# A fitted model's guesses for materials that may not exist

hexagonal Zr₃YN₂ (P6₃/mmc) was studied in ML-DFT-r2SCAN, where its resistivity ρ at 300 K equals 85 μΩ cm. orthorhombic SnSc₅Se₄ (Immm) was studied in ML-DFT-r2SCAN, where its resistivity ρ at 300 K equals 39.5 μΩ cm. tetragonal CoZr₄Si (P4/mcc) was studied in ML-PBEsol with spin–orbit coupling, where its resistivity ρ at 300 K equals 121 μΩ cm. tetragonal ZnW₂Nb₄Ti (P4mm) was studied in ML-DFT-r2SCAN, where its resistivity ρ at 300 K equals 34.3 μΩ cm. Within ML-DFT-r2SCAN, hexagonal NiSr₃Si₅ (P6̄2m) is found to have a resistivity ρ at 300 K of 50 μΩ cm. Within ML-PBEsol with spin–orbit coupling, YPb (P4/mmm) is found to have a resistivity ρ at 300 K of 26.1 μΩ cm. tetragonal Ta₅As₄ (I4/m) was studied in ML-DFT-r2SCAN, where its resistivity ρ at 300 K equals 47 μΩ cm. triclinic ZnPd₅Zr₆ (P1̄) was studied in ML-DFT-r2SCAN, where its resistivity ρ at 300 K equals 87 μΩ cm.